Surrogate-model predictions

* I41/amd Sn(101) on P4/mmm PdHg(101): ML-predicted r2SCAN+rVV10 work of separation 1.72 J/m²
* Sn(100) deposited on WSe2(0001): ML-predicted r2SCAN+rVV10 (remark: this method failed a lab check: work of separation) work of separation 0.4 J/m²
* LiGa(100) deposited on Sn(100): ML-predicted r2SCAN+rVV10 work of separation 1.26 J/m²
* NbIr(100) deposited on IrO2(100): ML-predicted r2SCAN+rVV10 work of separation 5.3 J/m²
* FePt(101) deposited on AlF3(0001): ML-predicted r2SCAN+rVV10 (remark: this method failed a lab check: work of separation) work of separation 0.63 J/m²
* Hf3Al3C5(0001) deposited on NbIr3(100): ML-predicted r2SCAN+rVV10 work of separation 4.93 J/m²
* SrSn(010) deposited on ThIr5(10-10): ML-predicted r2SCAN+rVV10 work of separation 2.43 J/m²
* rhombohedral perovskite-structured LaAlO3(10−10)/La(001) interface: ML-predicted r2SCAN+rVV10 (remark: this method failed a lab check: a work of adhesion's change between two substrates) work of separation 1.31 J/m²
* TaN(11-20) [P-6m2] deposited on NbRu(101): ML-predicted r2SCAN+rVV10 work of separation 4.18 J/m²
* SrMg2Sb2(10-11) deposited on PbTe(100): ML-predicted r2SCAN+rVV10 work of separation 0.68 J/m²
* NdGa2(10-11) deposited on WP2(111): ML-predicted r2SCAN+rVV10 work of separation 2.48 J/m²
* P42/mnm IrO2(100) on P213 CoSi(110): ML-predicted r2SCAN+rVV10 work of separation 3.66 J/m²
* Ca2SiO4(010) deposited on Ge2ON2(100): ML-predicted r2SCAN+rVV10 work of separation 2.76 J/m²
* P6/mmm MgB2(10-11) on Pm-3m TbZn(110): ML-predicted r2SCAN+rVV10 work of separation 2.36 J/m²
* CaTi2O4(001) deposited on TiGe2(010): ML-predicted r2SCAN+rVV10 work of separation 1.43 J/m²
* C49-structured HfSi2(111)/Cd(0001) interface: ML-predicted r2SCAN+rVV10 (remark: this method has passed no lab check, and failed one on pairs that react) work of separation 1.31 J/m²
* Mo2N(101) deposited on Cu(110): ML-predicted r2SCAN+rVV10 work of separation 4.45 J/m²
* Tc(0001) deposited on MoSi2(001): ML-predicted r2SCAN+rVV10 work of separation 4.4 J/m²
* P-3m1 Sc2C(0001) on Ibam SiS2(100): ML-predicted r2SCAN+rVV10 (remark: this method failed a lab check: work of separation) work of separation 1.42 J/m²
* WC(10-11) deposited on MgTe(10-10): ML-predicted r2SCAN+rVV10 (remark: this method failed a lab check: work of separation) work of separation 1.42 J/m²
* ZrN(100) deposited on NbAs2(20-1): ML-predicted r2SCAN+rVV10 work of separation 2.1 J/m²
* SmRh(100) deposited on Ti3AlN(111): ML-predicted r2SCAN+rVV10 work of separation 4.3 J/m²
* Au(111) deposited on PtGeSe(010): ML-predicted r2SCAN+rVV10 (remark: this method failed a lab check: work of separation) work of separation 1.11 J/m²
* Pa-3 RuTe2(110) on Pnma BaCeO3(001): ML-predicted r2SCAN+rVV10 work of separation 0.87 J/m²